These calculated values have been blurred a little, so none is exact

approximate HSE gives the N-N pair (N_i–N_i) in w-AlN (remark: the host may rearrange around N_i–N_i(-4); N_i–N_i(-4) may not be converged) a charge-state transition level (-2/-4) referenced to the VBM of 5 eV.
approximate HSE predicts that La on Al's site next to Si on Al's site in α-Al2O3 (R-3c) (remark: some electrons of La_Al–Si_Al(-3) may be the host's own) has a charge-state transition level (-1/-3) referenced to the VBM of 7.62 eV.
approximate HSE predicts that the Au-Na pair (Au_Si–Na_i) in diamond cubic Si has a charge-state transition level (0/-1) referenced to the VBM of 0.32 eV.
approximate HSE predicts that N on O's site next to W on Hf's site in HfZrO4 (Pc) (an ordered alloy) (remark: a level of N_O–W_Hf may be missing) has a charge-state transition level (+1/0) referenced to the VBM of 3.37 eV.
approximate HSE gives the As-N pair (As_C–N_C) in diamond (C) a charge-state transition level (+1/0) referenced to the VBM of 2.94 eV.
approximate HSE gives the N-Sr pair (N_O–Sr_Hf) in polar orthorhombic HfO2 (Pca21) a charge-state transition level (+2/+1) referenced to the VBM of 1.54 eV.
approximate HSE gives Sc on Zr's site next to interstitial H in monoclinic ZrO2 (P21/c) a charge-state transition level (0/-2) referenced to the VBM of 3.98 eV.
approximate HSE predicts that the B-Mg pair (B_N–Mg_B) in h-BN (remark: B_N–Mg_B(-3) has rearranged away from the named sites; B_N–Mg_B(-3) may not be converged) has a charge-state transition level (-1/-3) referenced to the VBM of 4.83 eV.
approximate HSE gives the Cl-Ga pair (Cl_C–Ga_Si) in 4H-SiC (P63mc) a charge-state transition level (-1/-2) referenced to the VBM of 3.14 eV.
approximate HSE gives the Hf-Zn pair (Hf_Ga–Zn_Ga) in monoclinic Ga2O3 a charge-state transition level (+1/0) referenced to the VBM of 0.46 eV.
approximate HSE gives the Ga-Te pair (Ga_As–Te_As) in ZB GaAs a charge-state transition level (0/-1) referenced to the VBM of 0.35 eV.
approximate HSE gives a Cu interstitial defect (Cu_i) in alpha-quartz SiO2 (remark: the host may rearrange around Cu_i(-1)) a charge-state transition level (+1/-1) referenced to the VBM of 5.89 eV.
approximate HSE gives the F-vacancy pair (F_O–V_Hf) in hafnon (HfSiO4) (remark: the host may rearrange around F_O–v_Hf(+1)) a charge-state transition level (+1/-1) referenced to the VBM of 1.45 eV.
approximate HSE gives the Mg-Sc pair (Mg_Ga–Sc_Ga) in wurtzite GaN a charge-state transition level (0/-1) referenced to the VBM of 0.32 eV.
approximate HSE gives Ge on La's site next to N on O's site in hexagonal La2O3 (P-3m1) (remark: the host may rearrange around Ge_La–N_O(-2)) a charge-state transition level (0/-2) referenced to the VBM of 3.26 eV.
approximate HSE gives the Ca-N pair (Ca_Y–N_O) in cubic Y2O3 a charge-state transition level (+1/-1) referenced to the VBM of 2.09 eV.
approximate HSE gives a vacancy of O next to interstitial H in MgO (Fm-3m) (remark: the atom fills the vacancy) a charge-state transition level (+3/+1) referenced to the VBM of 0.74 eV.
approximate HSE gives the Cu-S pair (Cu_Zn–S_O) in wurtzite ZnO (remark: Cu_Zn–S_O can rearrange into a lower defect; at or just beyond a band edge in HSE06) a charge-state transition level (0/-1) referenced to the VBM of 2.57 eV.